# Learned estimates of DFT results for materials that may not exist (not calculations)

Calculations on NaTlCl3 (C2/c, #15) with ML-r²SCAN+U+rVV10 yield an electron density of states mass of 3 m_e.